Surrogate-model predictions

When the SrMg₂Sb₂(0001) [P3̄m1]/RbSmO₂(0001) [R3̄m] interface is calculated with surrogate r²SCAN+rVV10, the W_sep is 0.22 J/m2.
When the In₂O₃(112̄0) (corundum structure)/Cu₃Au(111) interface is calculated with surrogate r²SCAN+rVV10 (remark: this method failed a lab check: a work of adhesion's change between two substrates), the W_sep is 1.29 J/m2.
When the PtS₂(0001) [P3̄m1]/LaOS(110) [Cmce] interface is calculated with surrogate r²SCAN+rVV10, the W_sep is 0.51 J/m2.
When Fm-3m TaN(100) on Pm-3m Sr3SnO(100) is calculated with surrogate r²SCAN+rVV10, the W_sep is 1.61 J/m2.
When the Ta₂C(101̄0) [P3̄m1]/ZnSiN₂(100) [Pna2₁] interface is calculated with surrogate r²SCAN+rVV10 (remark: this method failed a lab check: work of separation), the W_sep is 4.36 J/m2.
When I4/mcm Mo5Si3(110) on Fm-3m Co2MnGe(110) is calculated with surrogate r²SCAN+rVV10, the W_sep is 4.11 J/m2.
When P21/m Ta2Se3(10-1) on P63/mmc Ti(10-11) is calculated with surrogate r²SCAN+rVV10, the W_sep is 2.46 J/m2.
We ran surrogate r²SCAN+rVV10 on the Te₄O₉(0001) [R3̄]/BaSi₂O₅(100) [Pnma] interface and found that its W_sep is 0.6 J/m2.
When the GaAs(110) [F4̄3m]/HgF₂(110) [Fm3̄m] interface is calculated with surrogate r²SCAN+rVV10, the W_sep is 1.95 J/m2.
When the ThIr₅(0001) [P6/mmm]/Fe₃C(010) [Pnma] interface is calculated with surrogate r²SCAN+rVV10, the W_sep is 5.9 J/m2.
When the Mo(111) [Im3̄m]/Sc₂Se₃(001) [Fddd] interface is calculated with surrogate r²SCAN+rVV10 (remark: this method failed a lab check: work of separation), the W_sep is 1.92 J/m2.
When Fm-3m PbSe(111) on I41/a CaWO4(112) is calculated with surrogate r²SCAN+rVV10, the W_sep is 0.32 J/m2.
When the K₂SO₄(100) [Pnma]/Bi₂Se₃(0001) [R3̄m] interface is calculated with surrogate r²SCAN+rVV10, the W_sep is 0.16 J/m2.
When the Cu₂CdSiTe₄(110) [I4̄2m]/KErS₂(101̄4) [R3̄m] interface is calculated with surrogate r²SCAN+rVV10, the W_sep is 0.5 J/m2.
When the CuFeO₂(011̄2) [R3̄m]/InGaO₃(112̄0) [P6₃/mmc] interface is calculated with surrogate r²SCAN+rVV10, the W_sep is 1.2 J/m2.
When the YSF(0001) [P6₃/mmc]/TlInS₂(0001) [P6₃/mmc] interface is calculated with surrogate r²SCAN+rVV10, the W_sep is 0.43 J/m2.